tetragonal silver aluminum phosphide Ag3AlP2 [I-42d]; ML-DFT-HSE06; predicted band gap: 0.60 eV
triclinic rubidium sodium plutonium fluoride Rb2NaPuF6 [P-1]; ML-DFT-HSE06; predicted band gap: 3.38 eV
monoclinic In2Ru(NO)(NO2)2Cl3 [P21/m]; ML-DFT-HSE06; predicted band gap: 3.50 eV
triclinic Ge3MoO9 [P-1]; ML-DFT-HSE06; predicted band gap: 3.59 eV
tetragonal distrontium rhodate [I4/mmm]; ML-DFT-HSE06; predicted band gap: 0.00 eV
tetragonal copper scandium aluminum oxide CuScAlO4 [P4122]; ML-DFT-HSE06; predicted band gap: 3.27 eV
tetragonal Rb4Mg2SiSn [P-421m]; ML-DFT-HSE06; predicted band gap: 0.45 eV
orthorhombic Ba3Sr2Co6B10Rh4 [Pmmn]; ML-DFT-HSE06; predicted band gap: 0.00 eV
orthorhombic RbNaSiCl4 [Fmm2]; ML-DFT-HSE06; predicted band gap: 3.46 eV
monoclinic La2SbH3 [C2/m]; ML-DFT-HSE06; predicted band gap: 1.06 eV
RuBC7 [Pnma]; ML-DFT-HSE06; predicted band gap: 0.00 eV
hexagonal K7PS2 [P63/mmc]; ML-HSE06+D3; predicted band gap: 1.25 eV
K2HgSnS4 [I-42m]; ML-DFT-HSE06; predicted band gap: 2.84 eV
tetragonal sodium yttrium tungsten oxide Na5YW4O16 [I41/a]; ML-DFT-HSE06; predicted band gap: 6.23 eV
orthorhombic barium zinc hydride BaZnH3 [Cmc21]; ML-DFT-HSE06; predicted band gap: 1.27 eV
RbScS2 [I-42d]; ML-DFT-HSE06; predicted band gap: 3.89 eV
rhombohedral NpH2F [R-3m]; ML-DFT-HSE06; predicted band gap: 2.53 eV
Ca4Ru2O9 [P21/c]; ML-GW (G0W0@r2SCAN); predicted band gap: 2.14 eV
trigonal silver nickel ruthenium fluoride AgNiRuF6 [P-31c]; ML-DFT-HSE06; predicted band gap: 2.63 eV
tetragonal Mg2GeTe4 [P-42m]; ML-DFT-HSE06; predicted band gap: 0.98 eV
orthorhombic niobium telluride Nb3Te2 [Aem2]; ML-DFT-HSE06; predicted band gap: 0.00 eV
ScGeTaO6 [P42nm]; ML-GW (G0W0@r2SCAN); predicted band gap: 4.71 eV
NiSnGeF6 [P21/c]; ML-G0W0 with spin-orbit coupling; predicted band gap: 5.78 eV
GeV3Te6 [Pnma]; ML-DFT-HSE06; predicted band gap: 0.00 eV